Rough figures, taken from calculations and perturbed at random

compound	space group	case	theory	remark	result
3C-SiC	-	V(Si)-C(Si) associate	approximate HSE06	C_Si–v_Si(+1) can rearrange into a lower defect; C_Si–v_Si can rearrange into a lower defect; v_Si(+1) can rearrange into a lower defect; v_Si can rearrange into a lower defect	pairing energy for Fermi energy at the valence band edge (positive = bound) 0.8 eV
baddeleyite (ZrO2)	-	H(i)-Sc(Zr) associate	approximate HSE06	the host may rearrange around Sc_Zr(+1)	pairing energy for Fermi level at the host's own trapped hole's level (positive = bound) 0.62 eV
monoclinic HfO2	P21/c	N on O's site next to N on O's site	approximate HSE06	-	pairing energy for (N(O)-N(O))⁴⁺ from N(O)²⁺ + N(O)²⁺ (positive = bound) 3.14 eV
α-Al2O3	-	Ti(Al)-Si(Al) associate	approximate HSE06	-	pairing energy for (Si(Al)-Ti(Al))¹⁺ from Si(Al)¹⁺ + Ti(Al)⁰ (positive = bound) 0.3 eV